Estimated by a model fitted to DFT

Calculations on Ca at a site normally held by Ge immediately neighbouring Te substituting for O in rutile GeO2 with ML-HSE06 (remark: shallow levels aren't counted) yield a (+4/+2) level measured from the valence band maximum of 0.78 eV.
Calculations on the 1NN complex of a single N atom replacing Te with Ga at a site normally held by Te in zinc-blende ZnTe with ML-estimated HSE06 yield a binding energy evaluated at mid-gap of -0.02 eV.